Output of a DFT surrogate for possibly hypothetical materials:

With ML-r2SCAN, we obtain for Al8Fe62Ge10Ta20 glass (remark: a learned potential made the glass) an E_form of 0.04 eV atom⁻¹.
Calculations on amorphous Y0.68Mg0.32OxNy (N/(N+O) = 0.41) with ML-r2SCAN+rVV10 (remark: a learned potential made the glass) yield an E_form of -2.56 eV atom⁻¹.
Calculations on amorphous B0.69Si0.21Al0.1OxNy (N/(N+O) = 0.46) with ML-r2SCAN+rVV10 (remark: a learned potential made the glass) yield an E_form of -1.82 eV atom⁻¹.
Calculations on amorphous Fe49Hf26Ge25 oxynitride with 16% N with ML-r2SCAN+rVV10 (remark: a learned potential made the glass) yield an E_form of -2.18 eV atom⁻¹.
Calculations on B16Co14Fe64Si6 glass with ML-r2SCAN (remark: a learned potential made the glass) yield an E_form of -0.01 eV atom⁻¹.
With ML-r2SCAN+rVV10, we obtain for amorphous Al0.7Ca0.13Nb0.12Si0.05OxNy (N/(N+O) = 0.52) (remark: a learned potential made the glass) an E_form of -2.18 eV atom⁻¹.
With ML-r2SCAN+rVV10, we obtain for Ge19La55Sb15Y11 glass (remark: a learned potential made the glass) an E_form of -0.70 eV atom⁻¹.
Calculations on amorphous Te68Ti19Nb13 oxide with ML-r2SCAN+rVV10 (remark: a learned potential made the glass) yield an E_form of -1.74 eV atom⁻¹.
Calculations on amorphous TiO2-Ta2O5-Nb2O5 (24 mol% Ta2O5 and 5.8 mol% Nb2O5, balance TiO2) with ML-r2SCAN+rVV10 (remark: a learned potential made the glass) yield an E_form of -3.14 eV atom⁻¹.
With ML-r2SCAN+rVV10, we obtain for amorphous Si0.59B0.22Al0.19OxNy (N/(N+O) = 0.18) (remark: a learned potential made the glass) an E_form of -2.51 eV atom⁻¹.
Calculations on amorphous In66Zn20Ga14 oxide with ML-r2SCAN+rVV10 (remark: a learned potential made the glass) yield an E_form of -1.76 eV atom⁻¹.
Calculations on amorphous B52N48 at 2.188 g/cm³ with ML-r2SCAN+rVV10 (remark: a learned potential made the glass) yield an E_form of -0.87 eV atom⁻¹.